Estimated by a model fitted to DFT

- Al3Sc (111)/Li2SiO3 (100) interface: ML-estimated r2SCAN+rVV10 (remark: this method failed a lab check: a work of adhesion's change between two substrates) work of separation 0.67 J/m²